Machine-learning estimates, not calculations

* Im-3m W(110) on Im-3m V(100): ML-predicted r²SCAN+rVV10 interface separation energy 5.1 J/m^2
* Pd₂Si(0001) (P-62m) on TiAl₃(112) (I4/mmm): ML-predicted r²SCAN+rVV10 interface separation energy 3.1 J/m^2
* LaRu₂(100) (Fd-3m) on Hf₃Te₂(001) (I4/mmm): ML-predicted r²SCAN+rVV10 interface separation energy 1.6 J/m^2
* Au(100) (Fm-3m) on TaC(100) (Fm-3m): ML-predicted r²SCAN+rVV10 interface separation energy 1.9 J/m^2
* Cmcm Zr3AlN(021) on P4/mbm Nb3B2(100): ML-predicted r²SCAN+rVV10 interface separation energy 4.3 J/m^2
* Zr₃O(10-11) (R-3c) on Cu₂ZnSnS₄(100) (I-4): ML-predicted r²SCAN+rVV10 (remark: this method failed a lab check: work of separation) interface separation energy 3.5 J/m^2
* Os(0001) (P6₃/mmc) on CaH₂(011) (Pnma): ML-predicted r²SCAN+rVV10 (remark: this method failed a lab check: work of separation) interface separation energy 2.3 J/m^2
* Co₂MnAl(111) (Fm-3m) on V₂AlC(0001) (P6₃/mmc): ML-predicted r²SCAN+rVV10 interface separation energy 5.2 J/m^2
* Ni₂B(101) (I4/mcm) on CuAl₂(211) (I4/mcm): ML-predicted r²SCAN+rVV10 interface separation energy 3.9 J/m^2
* PtCoO₂(0001) (R-3m) on InP(111)A (F-43m): ML-predicted r²SCAN+rVV10 (remark: this method failed a lab check: work of separation) interface separation energy 3.6 J/m^2
* TaB₂(0001) (P6/mmm) on YH₂(111) (Fm-3m): ML-predicted r²SCAN+rVV10 interface separation energy 2.8 J/m^2
* HfSi(001) (Pnma) on TbZn(111) (Pm-3m): ML-predicted r²SCAN+rVV10 interface separation energy 2.6 J/m^2
* V(110) on Nb2O5(100) (B-type pentoxide structure): ML-predicted r²SCAN+rVV10 (remark: this method failed a lab check: a work of adhesion's change between two substrates) work of interfacial separation per unit area 3.9 J/m^2
* Pm-3m TmAu(110) on Fm-3m Co2FeAl(111): ML-predicted r²SCAN+rVV10 interface separation energy 3.5 J/m^2
* Ti₂O₃(0001) (R-3c) on BaSb₂O₆(10-11) (P-31m): ML-predicted r²SCAN+rVV10 (remark: this method failed a lab check: work of separation) interface separation energy 2.8 J/m^2
* Fm-3m Co2MnGa(110) on Pbam PbZrO3(100): ML-predicted r²SCAN+rVV10 (remark: this method failed a lab check: work of separation) interface separation energy 1.3 J/m^2